Rough figures, taken from calculations and perturbed at random

A complex of an indium-for-hafnium substitution and copper in an interstitial position in monoclinic HfO2 (P21/c) was studied in approximate HSE06, where its binding energy (positive if they attract) (between neutral defects) equals 4.94 eV.